# Surrogate-model predictions for possibly hypothetical materials

compound, space group, system, method, remark, result
Bi3Te3IO, P21, -, ML-PBE0, -, static dielectric constant 43.2
ML MoSe2 supported on Ag(100), -, -, ML-r²SCAN+rVV10 with HSE06 band edges, this method failed a lab check, Schottky barrier height for electrons 0.53 eV
amorphous Si69Al21Pb10 oxide, -, -, ML-r²SCAN with HSE06's shift, a learned potential made the glass; this method failed a lab check, predicted Tauc gap energy ET 5.40 eV
LaAlSi2, P-3m1, (0001)-oriented surface, ML-r²SCAN, -, WF 4.30 eV
InTaO4, Pna21, -, ML-r²SCAN, -, static dielectric constant 29.0
ordered Mg0.2Zn0.8S, Cmc2_1, -, ML-r²SCANh, -, ε∞ 4.82
"Fe–Ta–B amorphous alloy (72 at.% Fe, 11 at.% Ta and 17 at.% B)", -, -, ML-r²SCAN, a learned potential made the glass, formation energy 0.04 eV atom⁻¹
Rb2Ni3S4, Fmmm, (133)-oriented surface, ML-r²SCAN, -, E_vac − E_VBM 3.79 eV
iridium (Ir), Fm-3m, dilute Si dopant, ML-r²SCAN, -, impurity solution energy relative to its pure element -0.43 eV
Al2CS, P-4m2, B on the Al site (BAl), ML-HSE, further charges may be stable, (+/0) CTL above the VBM 0.39 eV
Ba4Bi6S13, Amm2, -, ML-HSE, -, predicted Eg 1.41 eV
HgZn4Te5, R3m, -, ML-r²SCAN+rVV10, -, predicted Eg 0.95 eV
calcium bismuth tantalate (CaBi2Ta2O9), Cmc2_1, Mn on the Ta site (MnTa), ML-r²SCAN with HSE06 band edges, further charges may be stable, (0/-) CTL above the VBM 0.91 eV
film of WSi2 on Cd2SeTe(001), -, -, ML-r²SCAN, -, interface energy per unit area 2.00 J/m²
Mn2Al2NiB2Pd3, Cmmm, "B and Pd on each other's sites, charge: 0", ML-r²SCAN, -, formation energy of a pair of neighbouring anti-site defects 1.99 eV
amorphous boron scandium oxide (B0.85Sc0.15O1.5), -, -, ML-r²SCAN, a learned potential made the glass, formation energy -2.84 eV atom⁻¹
C6H6IClKNO3S, P2_1/c, -, ML-HSE, -, predicted Eg 4.31 eV
a-TiBBiOx (Ti:B:Bi = 58:26:16), -, -, ML-r²SCAN+rVV10, a learned potential made the glass, formation energy -2.81 eV atom⁻¹
PdPt2Cu, Pmmn, (100)-oriented surface, ML-r²SCAN, -, WF 5.35 eV
Zn3Si2, R-3m, (01-12)-oriented surface, ML-r²SCAN, -, WF 4.35 eV
Ba2SrBeO4, P2_1/m, -, ML-r²SCAN+rVV10, -, electron effective mass m* 0.72 mₑ
AgYAl2Te4, I-4, "In on the Al site (InAl), in the growth that favours it most", ML-r²SCAN+rVV10 with HSE06 band edges, further charges may be stable, defect formation energy E^f for a mid-gap Fermi level 0.30 eV
Y15WO18(O2)7, Cm, -, ML-r²SCAN+rVV10, -, bulk modulus K 152 GPa
Ni16Pt15MoO48, P3m1, -, ML-r²SCAN+U, -, predicted Eg 1.13 eV